ZrRuCu2 (I4/mmm), (102) surface by an ML model of the study of adsorption in HSE06+D4 (starting from r2SCAN's structures) => HSE06-D4 E_ad of H -1.04 eV
(0001)-oriented VCr₂C₂H surface (P3̄m1, trigonal) by ML-RPBE => RPBE-calculated nitrogen adsorption energy ΔE_N* -0.54 eV
In4CoSm2 (R-3m), (11-20) surface by ML-BEEF-vdW, on RPBE's structures => S adsorption energy (BEEF-vdW) -2.40 eV
(111)-oriented Pt₃Ni₃C surface (Fd3̄m, cubic) by ML-r2SCAN => DFT-r2SCAN HCOO adsorption energy -1.68 eV
(210)-oriented ZrSi surface (Pnma, orthorhombic) by ML-RPBE => RPBE-calculated oxygen adsorption energy ΔE_O* -1.23 eV
(100)-oriented Y₃₀Cd₂Cu₃P₈S₁₂ surface (I4₁22, tetragonal) by ML-RPBE => RPBE-calculated nitrogen adsorption energy ΔE_N* -2.01 eV
(130)-oriented IPt₂Ge surface (Cmcm, orthorhombic) by an ML model of the study of adsorption in HSE06 (starting from r2SCAN's structures) => HSE06 adsorption energy of CO -1.05 eV
HfVGeC (P-3m1), (10-10) surface by ML-BEEF-vdW, on RPBE's structures => H adsorption energy (BEEF-vdW) -0.06 eV
(101)-oriented LuIrGa surface (Pnma, orthorhombic) by an ML model of the study of adsorption in HSE06 (starting from r2SCAN+rVV10's structures) => HSE06 adsorption energy of CO -2.17 eV
(101̄0)-oriented CrNiAs₂ surface (P3̄m1, trigonal) by an ML model of the study of adsorption in HSE06 (starting from r2SCAN's structures) => hybrid-DFT (HSE06) adsorption energy for *H -0.21 eV
(201)-oriented Mg₂Zn₂AgGe₂Au surface (P4/m, tetragonal) by ML-RPBE => RPBE-calculated hydrogen adsorption energy ΔE_H* 0.14 eV
(001)-oriented Na₃Ga₃GeC₂ surface (P4/nmm, tetragonal) by ML-RPBE => RPBE-calculated nitrogen adsorption energy ΔE_N* 1.07 eV
(201̄)-oriented Sc₆O₅ surface (C2/m, monoclinic) by ML-r2SCAN => r²SCAN adsorption energy of S -3.88 eV
Ti2Nb4C3P3 (C2/c), (100) surface by an ML model of the study of adsorption in HSE06+D4 (starting from r2SCAN's structures) => HSE06-D4 adsorption energy of OH -1.20 eV
(010)-oriented ZrVB₂ surface (Amm2, orthorhombic) by ML-r2SCAN => DFT-r2SCAN OOH adsorption energy 1.27 eV
(110)-oriented Ni₂Zn₃ surface (I4/mmm, tetragonal) by ML-RPBE => OH adsorption energy (RPBE) 0.10 eV